Task: estimate the ML-DFT-r2SCAN result for monoclinic Bi7AgLu2C2O18 (C2/c) (temperature: 300).
Answer: isotopically pure average lattice thermal conductivity at 300 K (r2SCAN, BTE) 0.85 W m⁻¹ K⁻¹

Task: estimate the ML-DFT-r2SCAN result for monoclinic Ta2Sr5O10 (P21) (at T = 300 K).
Answer: κ_lat without phonon-isotope scattering 1.39 W m⁻¹ K⁻¹

Q: What does ML-DFT-r2SCAN give for monoclinic MgCu2SiSeS3 (Cm) (at T = 300 K)?
A: The κ_lat without phonon-isotope scattering is 5.4 W m⁻¹ K⁻¹.

Q: What does ML-r²SCAN+rVV10 give for CsIBr2 (R-3m) (at 300 K)?
A: The κ_lat without phonon-isotope scattering is 0.49 W m⁻¹ K⁻¹.

Task: estimate the ML-DFT-r2SCAN result for triclinic C16H18ClN3O (P-1).
Answer: isotopically pure average lattice thermal conductivity at 300 K (r2SCAN, BTE) 1.43 W m⁻¹ K⁻¹

Q: What does ML-DFT-r2SCAN give for trigonal MoBiYO6 (P-31c)?
A: The isotopically pure average lattice thermal conductivity at 300 K (r2SCAN, BTE) is 1.64 W m⁻¹ K⁻¹.

Q: What does ML-DFT-r2SCAN give for BiScO2S (C2/c) (at 300 K)?
A: The κ_lat without phonon-isotope scattering is 3.6 W m⁻¹ K⁻¹.

Task: estimate the ML-r²SCAN+rVV10 result for orthorhombic CuLa2K3Se2S3 (Pnma).
Answer: isotopically pure average lattice thermal conductivity at 300 K (r2SCAN, BTE) 1.53 W m⁻¹ K⁻¹

Task: estimate the ML-DFT-r2SCAN result for TlBaAsS4 (P21/m) (at 300 K).
Answer: κ_lat without phonon-isotope scattering 0.45 W m⁻¹ K⁻¹

Task: estimate the ML-DFT-r2SCAN result for orthorhombic Tl4Nb4Fr6Po3O22 (Pmma) (at T = 300 K).
Answer: κ_lat without phonon-isotope scattering 0.90 W m⁻¹ K⁻¹

Q: What does ML-r²SCAN+U give for VO (P21212) (at 300 K)?
A: The κ_lat without phonon-isotope scattering is 31.9 W m⁻¹ K⁻¹.

Q: What does ML-DFT-r2SCAN give for tetragonal Sn2HgBeP4 (I-4)?
A: The isotopically pure average lattice thermal conductivity at 300 K (r2SCAN, BTE) is 8.7 W m⁻¹ K⁻¹.

Task: estimate the ML-r²SCAN+rVV10 result for tetragonal Ga2LiAsS2 (I-4m2) (at T = 300 K).
Answer: κ_lat without phonon-isotope scattering 22.3 W m⁻¹ K⁻¹

Q: What does ML-r²SCAN+rVV10 give for tetragonal ZnCdBeAs2 (I41/acd)?
A: The isotopically pure average lattice thermal conductivity at 300 K (r2SCAN, BTE) is 1.42 W m⁻¹ K⁻¹.

Task: estimate the ML-DFT-r2SCAN result for tetragonal ZnLiRbPo2 (I-4m2) (temperature: 300).
Answer: isotopically pure average lattice thermal conductivity at 300 K (r2SCAN, BTE) 1.19 W m⁻¹ K⁻¹

Q: What does ML-DFT-r2SCAN give for tetragonal Al2LiPN4 (I-42m) (at T = 300 K)?
A: The κ_lat without phonon-isotope scattering is 90 W m⁻¹ K⁻¹.

Task: estimate the ML-DFT-r2SCAN result for hexagonal Nb3ScO6 (P-62m) (temperature: 300).
Answer: isotopically pure average lattice thermal conductivity at 300 K (r2SCAN, BTE) 35 W m⁻¹ K⁻¹

Task: estimate the ML-r²SCAN+rVV10 result for SiAsS (C2/m) (at 300 K).
Answer: κ_lat without phonon-isotope scattering 13.5 W m⁻¹ K⁻¹

Q: What does ML-DFT-r2SCAN give for rhombohedral GaSiTe (R-3m) (at T = 300 K)?
A: The κ_lat without phonon-isotope scattering is 23.2 W m⁻¹ K⁻¹.

Q: What does ML-DFT-r2SCAN give for triclinic AlMg6Sr3Sb3N4 (P-1) (at T = 300 K)?
A: The κ_lat without phonon-isotope scattering is 3.14 W m⁻¹ K⁻¹.

Q: What does ML-DFT-r2SCAN give for monoclinic C2H11N9O8 (Cc) (at T = 300 K)?
A: The κ_lat without phonon-isotope scattering is 1.44 W m⁻¹ K⁻¹.

Task: estimate the ML-DFT-r2SCAN result for orthorhombic TiHfZnO5 (Pmma) (at T = 300 K).
Answer: κ_lat without phonon-isotope scattering 4.9 W m⁻¹ K⁻¹

Q: What does ML-r²SCAN+U give for monoclinic Mn2P2O7 (P21/c) (at T = 300 K)?
A: The κ_lat without phonon-isotope scattering is 2.05 W m⁻¹ K⁻¹.

Q: What does ML-r²SCAN+rVV10 give for monoclinic V8YGd7O32 (Cm)?
A: The isotopically pure average lattice thermal conductivity at 300 K (r2SCAN, BTE) is 3.5 W m⁻¹ K⁻¹.

Q: What does ML-DFT-r2SCAN give for cubic LaNa3Se3 (Pm-3m)?
A: The isotopically pure average lattice thermal conductivity at 300 K (r2SCAN, BTE) is 2.88 W m⁻¹ K⁻¹.

Q: What does ML-r²SCAN+U give for monoclinic NiCO4·Na2O (C2/c) (at T = 300 K)?
A: The κ_lat without phonon-isotope scattering is 1.59 W m⁻¹ K⁻¹.

Q: What does ML-r²SCAN+rVV10 give for Cs2GeS4 (C2/m) (temperature: 300)?
A: The isotopically pure average lattice thermal conductivity at 300 K (r2SCAN, BTE) is 0.72 W m⁻¹ K⁻¹.

Task: estimate the ML-r²SCAN+rVV10 result for PbCuScS3 (Pca21) (at 300 K).
Answer: κ_lat without phonon-isotope scattering 1.03 W m⁻¹ K⁻¹

Q: What does ML-DFT-r2SCAN give for rhombohedral ScBiSr2Br6 (R3) (at T = 300 K)?
A: The κ_lat without phonon-isotope scattering is 0.47 W m⁻¹ K⁻¹.

Task: estimate the ML-DFT-r2SCAN result for cubic Be12Si8BAsO24 (P-43m) (at T = 300 K).
Answer: κ_lat without phonon-isotope scattering 36 W m⁻¹ K⁻¹

Task: estimate the ML-DFT-r2SCAN result for Cd4Ga6O12S (I-43m) (at 300 K).
Answer: κ_lat without phonon-isotope scattering 7.4 W m⁻¹ K⁻¹

Q: What does ML-DFT-r2SCAN give for rhombohedral MoN12 (R-3) (at T = 300 K)?
A: The κ_lat without phonon-isotope scattering is 1.33 W m⁻¹ K⁻¹.